crystal; symmetry; method; energy of formation [eV per atom]
Nb4ZnGaC2; No. 12; ML-r²SCANh; -0.52
Ni(BrO3)2; P21; ML-r²SCAN; -0.11
Rb2CaO2; No. 15; ML-r²SCAN+rVV10; -1.92
Sr4Zr3O10; No. 61; ML-r²SCAN+U; -3.58